Estimates, from a fitted model

# ML-estimated bulk modulus B [GPa]
ScTl₃ = 55
Nd₄CdCo = 47.3
PrNdO₃ = 138
CuV₂ = 172
CoMoPd = 236
Na₂TeW₃O₁₂ = 59
TiAu3 = 165
Ba3Sm4S9 [R3] = 56